A fitted model's guesses for possibly hypothetical materials (not simulated directly):

We ran ML-r²SCAN on Al₂Ag₃Na₃S₆F₆ in No. 148 and found that its DOS-weighted average phonon frequency ωav is 237 cm⁻¹.

We ran ML-r²SCAN on Ba₄Se₅O₁₁ in No. 6 and found that its DOS-weighted average phonon frequency ωav is 279 cm⁻¹.

We ran ML-r²SCAN on KCaGa₃H₁₂ in No. 33 and found that its DOS-weighted average phonon frequency ωav is 769 cm⁻¹.

When TlTe2 in Cc is calculated with ML-r²SCAN, the DOS-weighted average phonon frequency ωav is 70.6 cm⁻¹.

We ran ML-r²SCAN on Ca4Mg3Ni3Bi2Pb2 in P-6m2 and found that its DOS-weighted average phonon frequency ωav is 139 cm⁻¹.

When Rh₅V₄Sb₅ in No. 82 is calculated with ML-r²SCAN, the DOS-weighted average phonon frequency ωav is 183 cm⁻¹.

We ran ML-r²SCAN+rVV10 on rubidium chloride in No. 225 and found that its DOS-weighted average phonon frequency ωav is 96 cm⁻¹.

When Bi₂MgCaBa in No. 36 is calculated with ML-r²SCAN+rVV10, the DOS-weighted average phonon frequency ωav is 115 cm⁻¹.

We ran ML-r²SCAN on SnZn₂Mg₂As₅ in No. 121 and found that its DOS-weighted average phonon frequency ωav is 160 cm⁻¹.

When ScCuTe₂ in No. 12 is calculated with ML-r²SCAN+rVV10, the DOS-weighted average phonon frequency ωav is 130 cm⁻¹.

We ran ML-r²SCAN on Hg₃Be₄LuLiTe₉ in No. 5 and found that its DOS-weighted average phonon frequency ωav is 170 cm⁻¹.

We ran ML-r²SCAN on LiAlSiSe2S2 in I-4 and found that its DOS-weighted average phonon frequency ωav is 259 cm⁻¹.

We ran ML-r²SCAN+rVV10 on Co₃TiGeSe₁₀ in No. 10 and found that its DOS-weighted average phonon frequency ωav is 168 cm⁻¹.

When Cs2K3Zn3Ag3O7 in C2/c is calculated with ML-r²SCAN, the DOS-weighted average phonon frequency ωav is 216 cm⁻¹.

When C₂₆H₂₉HgNO₃ in No. 1 is calculated with ML-r²SCAN+rVV10, the DOS-weighted average phonon frequency ωav is 1122 cm⁻¹.

We ran ML-r²SCAN+U on Al2CrCl4 in Cmm2 and found that its DOS-weighted average phonon frequency ωav is 189 cm⁻¹.

We ran ML-r²SCAN+rVV10 on In₂MnAlTe₄ in No. 121 and found that its DOS-weighted average phonon frequency ωav is 119 cm⁻¹.

When HfMn₄Se₄ in No. 121 is calculated with ML-r²SCAN, the DOS-weighted average phonon frequency ωav is 141 cm⁻¹.

When TaCu₃Pb₂O₆ in No. 12 is calculated with ML-r²SCAN, the DOS-weighted average phonon frequency ωav is 278 cm⁻¹.

We ran ML-r²SCAN+rVV10 on Ag₂CaSe₂ in No. 164 and found that its DOS-weighted average phonon frequency ωav is 115 cm⁻¹.

When Li2VO(SeO4)2 in I4cm is calculated with ML-r²SCAN+U, the DOS-weighted average phonon frequency ωav is 418 cm⁻¹.

When InHg₃AgTeS₄ in No. 1 is calculated with ML-r²SCAN+rVV10, the DOS-weighted average phonon frequency ωav is 140 cm⁻¹.

When AgMg2GaTe4 in I-42m is calculated with ML-r²SCAN+rVV10, the DOS-weighted average phonon frequency ωav is 139 cm⁻¹.

We ran ML-r²SCAN+rVV10 on Sn₁₆H₁₄K₂N₆O₅ in No. 5 and found that its DOS-weighted average phonon frequency ωav is 605 cm⁻¹.